Q: What does ML-r2SCAN+rVV10 give for ZrGeSe3Te in Cmc21?
A: The elastic constant (C12) is 12 GPa.